At the ML model of a dielectric-dependent hybrid + SOC level, NaSbO3/LaScO3 on NdGaO3(001) (remark: this method failed a lab check) shows an E_v(first layer) - E_v(second layer) of -1.0 eV.
At the ML model of a dielectric-dependent hybrid + SOC level, β-(AlₓGa₁₋ₓ)₂O₃ (x = 0.375)/β-(AlₓIn₁₋ₓ)₂O₃ (x = 0.75) on a (010) β-Al₁.₂₅In₀.₅Ga₀.₂₅O₃ substrate (remark: this method failed a lab check) shows an E_v(first layer) - E_v(second layer) of 0.3 eV.
At the ML model of a dielectric-dependent hybrid + SOC level, CaSn0.75Hf0.25O3/Ba0.5Sr0.5TiO3 on SrZrO3(001) (remark: this method failed a lab check) shows an E_v(first layer) - E_v(second layer) of -1.0 eV.
According to an ML model of a dielectric-dependent hybrid + SOC, PbHfO3/Ca0.5Pb0.5Sn0.5Ti0.5O3 on SrTiO3(001) (remark: this method failed a lab check) has an E_v(first layer) - E_v(second layer) of -0.2 eV.
At the ML model of a dielectric-dependent hybrid + SOC level, β-Al₁.₂₅In₀.₅Ga₀.₂₅O₃/β-(InₓGa₁₋ₓ)₂O₃ (x = 0.125) on a (010) β-AlScO₃ substrate (remark: this method failed a lab check) shows an E_v(first layer) - E_v(second layer) of -0.1 eV.
According to an ML model of a dielectric-dependent hybrid + SOC, LaYO₃/KTaₓNb₁₋ₓO₃ (x = 0.75) on a (001) SrTiO₃ substrate (remark: this method failed a lab check) has an E_v(first layer) - E_v(second layer) of 0.1 eV.
At the ML model of a dielectric-dependent hybrid + SOC level, SrₓCa₁₋ₓTiO₃ (x = 0.5)/BaₓSr₁₋ₓGeO₃ (x = 0.5) on a (001) SrZr₀.₂₅Sn₀.₇₅O₃ substrate (remark: this method failed a lab check) shows an E_v(first layer) - E_v(second layer) of 0.0 eV.
At the ML model of a dielectric-dependent hybrid + SOC level, KNbO₃/SrHfO₃ on a (001) SrTiO₃ substrate (remark: this method failed a lab check) shows an E_v(first layer) - E_v(second layer) of 0.3 eV.